Properties predicted by machine learning for known or invented materials (not calculations)

ordered Cd0.5Zn0.5SiP2 [P2/c] | ML-HSE06 | estimated band gap: 1.84 eV
As1 Cs4 F1 [C2/c] | ML-r²SCAN+rVV10 | energy of formation: -1.21 eV/atom